Q: What does ML-r2SCAN meta-GGA give for the W3Au/a-Al2O3 interface, interfacial oxygen 4.5 nm⁻² (remark: a learned potential made the glass)?
A: The unrelaxed work of separation is 2.10 J/m².

Q: What does ML-r2SCAN meta-GGA give for MnTi on amorphous ZrO2 (remark: a learned potential made the glass)?
A: The unrelaxed work of separation is 3.98 J/m².

Task: estimate the ML-r2SCAN meta-GGA result for the crystalline NiRu/a-ZrO2 interface, interfacial oxygen 7 nm⁻² (remark: a learned potential made the glass).
Answer: unrelaxed work of separation 2.01 J/m²

Task: estimate the ML-r2SCAN meta-GGA result for the Ti3Ba/a-ZrO2 interface (remark: a learned potential made the glass).
Answer: unrelaxed work of separation 2.91 J/m²

Task: estimate the ML-r2SCAN meta-GGA result for HfSi3 on amorphous Al2O3 with 2 O/nm² between them (remark: a learned potential made the glass).
Answer: unrelaxed work of separation 2.10 J/m²

Q: What does ML-r2SCAN meta-GGA give for crystalline HfSnN2 on amorphous ZrO2 with 7 O/nm² between them (remark: a learned potential made the glass)?
A: The unrelaxed work of separation is 3.86 J/m².

Task: estimate the ML-r2SCAN meta-GGA result for the Y3Os/a-Al2O3 interface (remark: a learned potential made the glass).
Answer: unrelaxed work of separation 3.19 J/m²

Task: estimate the ML-r2SCAN meta-GGA result for the crystalline ZnC/a-ZrO2 interface, interfacial oxygen 7 nm⁻² (remark: a learned potential made the glass).
Answer: unrelaxed work of separation 3.10 J/m²

Task: estimate the ML-r2SCAN meta-GGA result for the CoMn/a-Al2O3 interface (remark: a learned potential made the glass).
Answer: unrelaxed work of separation 1.79 J/m²

Q: What does ML-r2SCAN meta-GGA give for WZr on amorphous HfO2 with 4.5 O/nm² between them (remark: a learned potential made the glass)?
A: The unrelaxed work of separation is 3.54 J/m².

Q: What does ML-r2SCAN meta-GGA give for the Ti3Hf/a-Al2O3 interface (remark: a learned potential made the glass)?
A: The unrelaxed work of separation is 4.08 J/m².

Task: estimate the ML-r2SCAN meta-GGA result for the crystalline AgNi/a-HfSiO4 interface (remark: a learned potential made the glass).
Answer: unrelaxed work of separation 0.56 J/m²

Task: estimate the ML-r2SCAN meta-GGA result for the SnAg/a-SiO2 interface (remark: a learned potential made the glass).
Answer: unrelaxed work of separation 0.04 J/m²

Q: What does ML-r2SCAN meta-GGA give for the crystalline Ti3TaC4/a-HfO2 interface, interfacial oxygen 4.5 nm⁻² (remark: a learned potential made the glass)?
A: The unrelaxed work of separation is 3.40 J/m².

Task: estimate the ML-r2SCAN meta-GGA result for the crystalline Cd/a-HfSiO4 interface (remark: a learned potential made the glass).
Answer: unrelaxed work of separation 0.22 J/m²

Task: estimate the ML-r2SCAN meta-GGA result for crystalline Al3W on amorphous HfO2 with 4.5 O/nm² between them (remark: a learned potential made the glass).
Answer: unrelaxed work of separation 2.68 J/m²